# Properties predicted by machine learning for real and hypothetical materials (not simulated directly)

When monolayer SnS on PdTe2 is calculated with ML-r2SCAN+rVV10, the ideal work of separation (unrelaxed) is 0.39 J m⁻².
When a-Ge$_{87}$H$_{13}$ (at.%, 2.269 g/cc) is calculated with ML-DFT (r2SCAN) (remark: a learned potential made the glass), the static dielectric constant is 20.9.